| Formula | Space group | Case | Theory | Remark | Result |
|---|---|---|---|---|---|
| ScPd2Si | Pnma | - | ML-r²SCAN, quasi-harmonic to first order | - | α_V/3 at 300 K (r2SCAN) 10.8 ppm/K |
| non-crystalline silicon calcium zirconium oxynitride (Si0.76Ca0.17Zr0.07O0.785N0.696) | - | - | ML-r²SCAN+rVV10 | a learned potential made the glass | elastic modulus (E) 130 GPa |
| LaGdLu2P4S16 | P-1 | - | ML-HSE06 | - | estimated electronic band gap 3.22 eV |
| Ti (10-11)/1L GaS contact | - | - | ML-r²SCAN+rVV10 | - | unrelaxed W_sep 6.29 J m-2 |
| Hf | P6_3/mmc | dilute limit of Pd doping | ML-r²SCAN | - | solution enthalpy referenced to the pure solute element -0.31 eV |
| non-crystalline silicon zirconium calcium oxynitride (Si0.58Zr0.26Ca0.16O1.058N0.521) | - | - | ML-r²SCAN with HSE06's shift | a learned potential made the glass; this method failed a lab check | estimated Tauc gap 4.04 eV |
| Ni (001) on top of B-ended Ta2B (001) | - | - | ML-r²SCAN+rVV10 | this method failed a lab check | work of separation W_sep 5.20 J m-2 |
| Sr8Sb2As2SO | I4mm | - | ML-r²SCAN and r²SCAN+rVV10 | - | low-frequency dielectric constant 20.4 |
| amorphous Si63Al20Ca17 oxynitride with 78% N | - | - | ML-r²SCAN+rVV10 | a learned potential made the glass | density ρ 2.98 g/cm³ |
| bilayer SrI2O4 | - | - | ML-r²SCAN+rVV10 | this method failed a lab check | ideal work of separation 0.457 J m-2 |
| Sc2Te4O11 | C2/c | - | ML-r²SCAN | without LO-TO splitting | highest phonon wavenumber at q = 0 (without LO–TO splitting) 809 cm^-1 |
| bilayer Sr(OH)2 | - | - | ML-r²SCAN+rVV10 | this method failed a lab check | ideal work of separation 0.477 J m-2 |
| BaSr6Zr3S4O9 | Pmm2 | - | ML-r²SCAN | - | shear modulus 51 GPa |
| (11-20) Er3NiRhSi4 surface | P-6 | - | ML-RPBE | - | COOH adsorption energy using the revised PBE functional of Hammer, Hansen and Nørskov -1.86 eV |
| Ga0.5In0.5P/Ga0.625Al0.375As heterojunction, (001) orientation, at the in-plane lattice constant of In0.25Al0.75As | - | - | ML-HSE06 + spin-orbit coupling | this method failed a lab check | ΔE_c (Al0.375Ga0.625As relative to In0.5Ga0.5P) 0.10 eV |
| NiMo2O7 | P2_1/c | - | ML-r²SCAN | - | formation energy per atom -1.89 eV atom⁻¹ |
| RbTlF4 | Pbcm | (100) surface | ML-r²SCAN | - | ionisation energy 7.74 eV |
| ErAu on InP(001) | - | - | ML-r²SCAN | - | interfacial energy per unit area (γ_int) -0.48 J m-2 |
| P213 ZrOS(110) on Aem2 Bi2TeO5(100) | - | - | ML-r²SCAN+rVV10 | this method failed a lab check | work of separation W_sep 0.83 J m-2 |
| La4Bi2Te3 | P-3m1 | Bi on the Te site | ML-r²SCAN+rVV10 with HSE06 band edges | further charges may be stable | E(0/-) - E_VBM 0.06 eV |
| SnGe2S3 | P3m1 | - | ML-r²SCAN+rVV10 | - | shear modulus 24.2 GPa |
| K4SeS | C2/m | - | ML-r²SCAN+rVV10 | - | estimated electronic band gap 2.42 eV |
| ScGa3O3 | P-31m | gallium–scandium anti-site defect pair, charge: 0 | ML-r²SCAN | - | formation energy of a close antisite pair 2.39 eV |
| Rb2KAlAs2 | Ibam | - | ML-r²SCAN+rVV10 | - | shear modulus 10.9 GPa |
| MgSeO4·H2O | P-1 | vacant H site | ML-r²SCAN with HSE06 band edges | further charges may be stable | E(+/0) - E_VBM 1.45 eV |
| Ti6AlFeSn | P-62m | - | ML-r²SCAN | - | bulk elastic modulus 119 GPa |
| LiNb3O8 | Cmcm | Li on the Nb site | ML-HSE06 | further charges may be stable | E(0/-) - E_VBM 2.16 eV |
| cubic HfW2O8 | - | O-site Bi | ML-r²SCAN with HSE06 band edges | further charges may be stable | E(0/-) - E_VBM 3.84 eV |
| amorphous Mg36As34Ti30 oxide | - | - | ML-r²SCAN | a learned potential made the glass | estimated bandgap with tail states 3.17 eV |
| Rh (001) on top of Ti-ended Ti3AlC2 (0001) | - | - | ML-r²SCAN+rVV10 | this method failed a lab check | work of separation W_sep 6.26 J m-2 |
| AsP10H26C10NO6 | P-1 | - | ML-r²SCAN | - | m_h* 8.6 m_e |
| non-crystalline As–Sb–Te (34 at.% As, 20 at.% Sb and 46 at.% Te) | - | - | ML-r²SCAN | a learned potential made the glass | DC dielectric constant 33.1 |